formula, symmetry, case, theory, E_vac − EF [eV]
Zr3VPd4Pb4(110) slab, No. 215, -, ML-r2SCAN, 4.10
Sr2MnRuO6, I4/m, (310) surface, ML-r2SCAN+U, 4.67
Zr4NiGe(211) slab, No. 124, -, ML-r2SCAN, 3.81
W3SrIr2O9(110) slab, No. 15, -, ML-r2SCAN, 4.16
SnMo2C4, Pnnm, (110) surface, ML-r2SCAN, 4.50
LiRhAl2, Fm-3m, (110) surface, ML-r2SCAN, 4.17
Mg4PdPt15(001) slab, No. 123, -, ML-r2SCAN, 5.01
platinum monoboride(11-20) slab, No. 187, -, ML-r2SCAN+rVV10, 5.08
Ca2PdZn5(101) slab, No. 63, -, ML-r2SCAN, 3.41
Ge2SbTe6, C2/c, (20-1) surface, ML-r2SCAN+rVV10, 4.93
ZrCoIrSn(110) slab, No. 216, -, ML-PBEsol, 4.18
Ta3V(111) slab, No. 225, -, ML-r2SCAN+rVV10, 3.94
CaY2GaW9N2, P4/mmm, (001) surface, ML-r2SCAN, 2.08
MnPt3(10-13) slab, No. 194, -, ML-r2SCAN, 5.01
Zr2Al3C4(10-11) slab, No. 194, -, ML-r2SCAN, 3.88
HfMnNi4Sn2(01-18) slab, No. 166, -, ML-r2SCAN, 4.35
LiBi2(111) slab, No. 227, -, ML-r2SCAN, 3.69
La12Lu3Mn2TeBr12(001) slab, No. 12, -, ML-r2SCAN+rVV10, 3.05
LaY2Al9, R-3m, (01-18) surface, ML-r2SCAN, 3.80
TmVB4(11-24) slab, No. 191, -, ML-r2SCAN, 3.72
Ru3Pd(20-21) slab, No. 194, -, ML-r2SCAN, 4.97
La5Cu2(10-1) slab, No. 15, -, ML-r2SCAN, 2.81
Ti3O5, C2/c, (11-1) surface, ML-r2SCAN, 3.86
Mn5PdS8(001) slab, No. 12, -, ML-r2SCAN+rVV10, 5.35
HfGa3, I4/mmm, (101) surface, ML-r2SCAN, 4.43
PdTiO4(010) slab, No. 65, -, ML-r2SCAN, 6.85
YIn4Pb5(115) slab, No. 123, -, ML-r2SCAN, 3.86
Hf2NiAl8(113) slab, No. 123, -, ML-r2SCAN, 4.47
NbIn4W2O7(10-3) slab, No. 11, -, ML-r2SCAN+rVV10, 3.88
Zr2AsO2(01-13) slab, No. 164, -, ML-r2SCAN, 3.33
YSc3Mg12(110) slab, No. 123, -, ML-r2SCAN, 3.57
SiAu8(100) slab, No. 139, -, ML-r2SCAN, 4.97